Neural-network predictions for known or invented materials (not calculations):

ML-r2SCAN with HSE06 band edges run on Mo₂NdNaO₈ [C2/m], Oᵢ defect (remark: further charges may be stable; 4f levels left out) finished: (0/+1) defect level above the top of the valence band = 1.55 eV
ML-r2SCAN+rVV10 with HSE06 band edges run on BiCa₄SbTe [I2₁2₁2₁], Fe_Ca defect (remark: further charges may be stable) finished: (0/+1) defect level above the top of the valence band = 0.19 eV
ML-r2SCAN with HSE06 band edges run on ZrBe₄N₄ [Pnma], Hᵢ defect (remark: further charges may be stable) finished: (0/+1) defect level above the top of the valence band = 2.57 eV
ML-DD-RSH-CAM run on NbCa₂N₃ [C2/c], W_Nb defect (remark: further charges may be stable) finished: (0/+1) defect level above the top of the valence band = 2.46 eV
ML-HSE06 run on Pb2NbO2(SeO3)2Cl [P21], O on Cl's site (remark: further charges may be stable) finished: (0/+1) defect level above the top of the valence band = 0.93 eV
ML-HSE06 run on CdZn₄S₅ [I-4m2], Cd_S defect (remark: further charges may be stable) finished: (0/+1) defect level above the top of the valence band = 1.98 eV
ML-r2SCAN+rVV10 with HSE06 band edges run on BeHg₂Te₃ [Cmc2₁], I_Te defect (remark: further charges may be stable) finished: (0/+1) defect level above the top of the valence band = 1.16 eV
ML-HSE06 run on Sr₃BO₃Sb [P6₃/mmc], V_Sb defect (remark: further charges may be stable) finished: (0/+1) defect level above the top of the valence band = 2.43 eV
ML-HSE06 run on POF [Pnma], N_O defect (remark: further charges may be stable) finished: (0/+1) defect level above the top of the valence band = 0.54 eV
ML-r2SCAN with HSE06 band edges run on NbON [P2₁/c], C_O defect (remark: further charges may be stable) finished: (0/+1) defect level above the top of the valence band = 1.66 eV
ML-r2SCAN with HSE06 band edges run on DyKO₂ [R-3m], Oᵢ defect (remark: further charges may be stable; 4f levels left out) finished: (0/+1) defect level above the top of the valence band = 0.86 eV
ML-HSE06 run on Ga₁₁Y₃Ca₃P₄N₁₂ [P-1], Ga_P defect (remark: further charges may be stable) finished: (0/+1) defect level above the top of the valence band = 0.53 eV
ML-DD-RSH-CAM run on BaMg5Bi4 [P-3m1], Al on Mg's site (remark: further charges may be stable) finished: (0/+1) defect level above the top of the valence band = 0.55 eV
ML-HSE06 run on Ca3Ti2O7 [Cmc21], Pm on Ca's site (remark: further charges may be stable; 4f levels left out) finished: (0/+1) defect level above the top of the valence band = 4.05 eV
ML-r2SCAN with HSE06 band edges run on AlBeNa₃Si₂O₈ [P2₁2₁2], V_O defect (remark: further charges may be stable) finished: (0/+1) defect level above the top of the valence band = 2.95 eV
ML-HSE06 run on Bi₂OS₂ [P4/nmm], C_Bi defect (remark: further charges may be stable) finished: (0/+1) defect level above the top of the valence band = 0.64 eV
ML-DD-RSH-CAM run on c-BN, V_N defect (remark: further charges may be stable) finished: (0/+1) defect level above the top of the valence band = 4.57 eV
ML-DD-RSH-CAM run on BeSiAsP [Cc], V_P defect (remark: further charges may be stable) finished: (0/+1) defect level above the top of the valence band = 0.95 eV
ML-DD-RSH-CAM run on NiCaO₂ [Cmcm], Cl_O defect (remark: further charges may be stable) finished: (0/+1) defect level above the top of the valence band = 2.04 eV
ML-HSE06 run on PtS₂ [R-3m], F_S defect (remark: further charges may be stable) finished: (0/+1) defect level above the top of the valence band = 1.00 eV
ML-r2SCAN with HSE06 band edges run on V₂O₁₁Se₂ [C2/c], Co_V defect (remark: further charges may be stable) finished: (0/+1) defect level above the top of the valence band = 1.40 eV
ML-r2SCAN with HSE06 band edges run on GeSi₃O₈ [P3₂21], N_O defect (remark: further charges may be stable) finished: (0/+1) defect level above the top of the valence band = 1.25 eV
ML-DD-RSH-CAM run on Rb2Cd6Pd3Se9O [P-1], Se vacancy (remark: further charges may be stable) finished: (0/+1) defect level above the top of the valence band = 1.09 eV
ML-HSE06 run on Ca3AlP3 [Pnma], Al on Ca's site (remark: further charges may be stable) finished: (0/+1) defect level above the top of the valence band = 1.51 eV